Surrogate-model predictions

cubic ThN (111) on cubic YB<sub>12</sub> (111) was studied in surrogate r²SCAN+rVV10, where its work of interfacial separation equals 4.9 J m⁻².
cubic YB<sub>12</sub> (100) on hexagonal Sr (0001) was studied in surrogate r²SCAN+rVV10, where its work of interfacial separation equals 2.3 J m⁻².
hexagonal YSi<sub>2</sub> (10-10) on oP<sub>10</sub>-CrB<sub>4</sub> (101) was studied in surrogate r²SCAN+rVV10, where its work of interfacial separation equals 2.2 J m⁻².
C2/m Ni3Sn4(100) on Fm-3m ZrB12(100) was studied in surrogate r²SCAN+rVV10, where its work of interfacial separation equals 3.1 J m⁻².
R3m MoS2(0001) on Fm-3m Xe(111) was studied in surrogate r²SCAN+rVV10, where its work of interfacial separation equals 0.1 J m⁻².
cubic LuRh<sub>2</sub> (111) on cuprite Cu<sub>2</sub>O (111) was studied in surrogate r²SCAN+rVV10 (remark: this method failed a lab check: work of separation), where its work of interfacial separation equals 3.3 J m⁻².
Within surrogate r²SCAN+rVV10, Cmcm ZrSi(001) on Fm-3m Cu(100) is found to have a work of interfacial separation of 3 J m⁻².
cubic BaSe (100) on cubic PbTe (110) was studied in surrogate r²SCAN+rVV10, where its work of interfacial separation equals 0.4 J m⁻².
the AlPO<sub>4</sub> (10−12)–Pt (001) interface was studied in surrogate r²SCAN+rVV10 (remark: this method failed a lab check: a work of adhesion's change between two substrates), where its work of separation (WoS) equals 0.7 J m⁻².
R-3m SrCN2(01-12) on R-3m KErTe2(10-14) was studied in surrogate r²SCAN+rVV10, where its work of interfacial separation equals 0.5 J m⁻².
rhombohedral Y<sub>2</sub>C (0001) on cubic LaPb<sub>3</sub> (111) was studied in surrogate r²SCAN+rVV10, where its work of interfacial separation equals 2.1 J m⁻².
Within surrogate r²SCAN+rVV10, I-42d ZnSnP2(110) on Fddd Sc2Se3(001) is found to have a work of interfacial separation of 1.2 J m⁻².
hexagonal AlN (11-20) on monoclinic Nb<sub>2</sub>O<sub>5</sub> (100) was studied in surrogate r²SCAN+rVV10, where its work of interfacial separation equals 2.5 J m⁻².
tetragonal W<sub>2</sub>B (001) on hexagonal Hf (0001) was studied in surrogate r²SCAN+rVV10, where its work of interfacial separation equals 5.3 J m⁻².
Within surrogate r²SCAN+rVV10, hexagonal TiB<sub>2</sub> (10-11) on tetragonal KInTe<sub>2</sub> (110) (remark: this method failed a lab check: work of separation) is found to have a work of interfacial separation of 1.2 J m⁻².
tetragonal TiAl (001) on trigonal Sb<sub>2</sub>Te (0001) was studied in surrogate r²SCAN+rVV10, where its work of interfacial separation equals 2.7 J m⁻².
Within surrogate r²SCAN+rVV10, B32 LiGa (110) on antiperovskite Ti<sub>3</sub>AlC (100) is found to have a work of interfacial separation of 2.1 J m⁻².
cubic BaZrO<sub>3</sub> (100) on rhombohedral CaCO<sub>3</sub> (10-14) was studied in surrogate r²SCAN+rVV10, where its work of interfacial separation equals 0.9 J m⁻².
Within surrogate r²SCAN+rVV10, tetragonal Ti<sub>5</sub>Si<sub>4</sub> (001) on cubic BeS (100) (remark: this method failed a lab check: work of separation) is found to have a work of interfacial separation of 2.2 J m⁻².
Within surrogate r²SCAN+rVV10, cubic ZrMo<sub>2</sub> (110) on yellow TlI (010) (remark: this method failed a lab check: work of separation) is found to have a work of interfacial separation of 1.1 J m⁻².
Within surrogate r²SCAN+rVV10, cubic Fe (110) on orthorhombic GdScO<sub>3</sub> (001) (remark: this method failed a lab check: work of separation) is found to have a work of interfacial separation of 2.2 J m⁻².
Within surrogate r²SCAN+rVV10, cubic TmAu (111) on delafossite PtCoO<sub>2</sub> (11-20) is found to have a work of interfacial separation of 3.7 J m⁻².
Within surrogate r²SCAN+rVV10, cubic LaMg<sub>2</sub> (111) on hexagonal MoTe<sub>2</sub> (0001) (remark: this method failed a lab check: work of separation) is found to have a work of interfacial separation of 1.1 J m⁻².
Within surrogate r²SCAN+rVV10, hexagonal close-packed Os (0001) on face-centered cubic Ni (100) is found to have a work of interfacial separation of 5.6 J m⁻².